# Learned estimates of DFT results for real and hypothetical materials

calcium magnesium germanide (CaMgGe) (Pnma), Eu_Ca
functional: ML-r2SCAN with HSE06 band edges
remark: further charges may be stable
(+/0) charge transition level above the VBM: 0.04 eV

rubidium platinum sulfide (RbPt₂S₃) (R3̄m), Liᵢ
functional: ML-r2SCAN with HSE06 band edges
remark: further charges may be stable
(+/0) charge transition level above the VBM: 1.85 eV

Lu₂BaGe₃O₁₀ (P1̄), Ba_Lu
functional: ML-HSE06
remark: further charges may be stable
(+/0) charge transition level above the VBM: 0.66 eV

Sc₂O₂Se (P6₃/mmc), Va_Se
functional: ML-DD-RSH-CAM
remark: further charges may be stable
(+/0) charge transition level above the VBM: 2.12 eV

MgSr₄Si₂N₆ (Fddd), Mn_Mg
functional: ML-r2SCAN with HSE06 band edges
remark: further charges may be stable
(+/0) charge transition level above the VBM: 1.03 eV

GaInCa₃S₃O₃ (R3m), Sn_In
functional: ML-DD-RSH-CAM
remark: further charges may be stable
(+/0) charge transition level above the VBM: 3.06 eV

walstromite (Ca₂BaSi₃O₉), Zn_Ca
functional: ML-HSE06
remark: further charges may be stable
(+/0) charge transition level above the VBM: 0.92 eV

Sr3TiO5 (I4/mcm), interstitial O
functional: ML-HSE06
remark: further charges may be stable
(+/0) charge transition level above the VBM: 0.30 eV